# Neural-network predictions for known or invented materials (not first-principles results)

Task: estimate the ML-r2SCAN meta-GGA result for the a-HfSiO$_{4}$–Zn$_{3}$Pt interface, with 7 O/nm² at the interface (remark: a learned potential made the glass; this method failed a lab check).
Answer: eWF 5.1 eV

Q: What does ML-r2SCAN+rVV10 give for the (20-1) surface of Li2Ge2Se3 in C2/m?
A: The IP is 4.2 eV.

Task: estimate the ML-r2SCAN meta-GGA result for the (310) surface of Ca2Pt7CuP3 in I-4m2.
Answer: E$_{ads}$ of H$_{2}$O (r2SCAN) -0.8 eV

Task: estimate the ML-r2SCAN meta-GGA result for V$_\text{O}^{0}$ in SrPbTiO$_{4}$ in P2$_{1}$2$_{1}$2$_{1}$, orthorhombic (μ_O at the O-rich limit).
Answer: E$_{f}$ 5.2 eV

Q: What does ML-HSE06 hybrid DFT give for amorphous Si43Rh41Zr9Y7 oxide (remark: a learned potential made the glass)?
A: The predicted bandgap with tail states is 4.3 eV.

Q: What does ML-HSE06 hybrid DFT give for Rb2LiAmCl6 in Fm-3m?
A: The predicted electronic band gap is 2.9 eV.

Task: estimate the ML-r2SCAN meta-GGA result for Mn at infinite dilution in body-centered cubic Ta.
Answer: impurity solution energy relative to its pure element 0.3 eV

Task: estimate the ML-r2SCAN meta-GGA result for Ca$_{7}$Al$_{18}$Zn$_{7}$Ir$_{2}$ in P$\bar{3}$m1, trigonal.
Answer: incompressibility 75 GPa

Q: What does ML-r2SCAN meta-GGA give for Tc$_{3}$Te$_{3}$I in R$\bar{3}$, rhombohedral?
A: The incompressibility is 29 GPa.

Task: estimate the ML-r2SCAN+rVV10, averaged at 300 K result for TlIn$_{2}$Cl$_{3}$F$_{6}$ in P2$_{1}$, monoclinic.
Answer: average effective mass of holes 5 m₀

Task: estimate the ML-r2SCAN meta-GGA result for the (021) surface of Mo$_{8}$N in Pnnm, orthorhombic.
Answer: surface energy per unit area 2.9 J m⁻²

Q: What does ML-RPBE give for the (10$\bar{1}$1) surface of NpGe$_{2}$ in P6/mmm, hexagonal?
A: The RPBE-calculated adsorption energy E$_{ads}$ for CO is -0.6 eV.